Rough figures, taken from calculations and perturbed at random

## monoclinic HfO2 (space group P21/c), complex of La occupying one Hf site and Lu at a site normally held by Hf at nearest-neighbour separation
approximate HSE06 results
remark: the host may rearrange around La_Hf–Lu_Hf(+2); the host may rearrange around La_Hf–Lu_Hf(+1)
transition level above valence band (+2/+1): 0.43 eV

## alpha-quartz SiO2 (space group P3221), As at a site normally held by Si next to the Si vacancy
approximate HSE06 results
remark: As_Si–v_Si(+1) may not be converged
transition level for +1/0 relative to the VBM: 2.23 eV

## 4H-SiC (space group P63mc), single Ti atom replacing Si and O substituting for C side by side
approximate HSE06 results
location of ε(+2/+1) above the valence band edge: 1.45 eV

## 2H-WSe2 (space group P63/mmc), one N atom in place of a host Se atom next to O at a site normally held by Se
approximate HSE06 results
remark: N_Se–O_Se(+1) has its parts in two layers; at or just beyond a band edge in HSE06
position of the +1/0 level above the VBM: 0.53 eV